Estimates, from a fitted model

Each compound, then its ML-estimated atomic volume Ω [Å³ per atom]
VHHgO₄ is 12.12
Mn₂SbO(PO₄)₂ is 12.56
LaNi₀.₉₅Sn₃Ru₀.₀₅ is 23.5
H₈PdSeO₈ is 9.99
H6Te5O2F6 is 15.71
PrGe₄Au₂ is 20.0
Nd2O7Tc2 is 12.60
Bi₀.₀₈Sb₁.₉₂O₃ is 16.64
YbO₁₃ is 15.22
CsHgC₃N₃O₃ is 17.70
triclinic H₄C₆INCl₆ (P1̄, triclinic) is 17.45
FeTiS₃ is 17.42
SrMn₄Si₅O₁₅ is 11.96
monoclinic As₂MnTlO₇ (P2₁/c, monoclinic) is 14.70
NaSrScF6 is 13.73
K₂Ir₃S₆ is 20.3
NaCo₃Ge is 14.10
Cs₂Tl₄Fe₂O₅ is 22.9
Ti₀.₄Hf₀.₆B₂ is 9.32
Ba2GeTe2S2 is 31.7
CaTm₂O₄ is 13.55
Dy2TiMnS6 is 20.2
PrH₃GeSO₇ is 10.96
NiHg₅O₆ is 15.06
Dy₂Cd₃Cu₉P₇ is 16.06
HfTa5Cu2Ge4C6 is 12.94
K₇Fe₇As₈O₃₄ is 14.68
GdAg7Au3 (R-3c) is 18.10
Ca₅S₃O₁₄ is 12.58
Ba₃Be₇As₆O₂₅ is 12.31
Cl₂IrO₁₂Sb₂Sr₆ is 15.89
Na₀.₀₇InAg₀.₉₃Se₂ is 26.5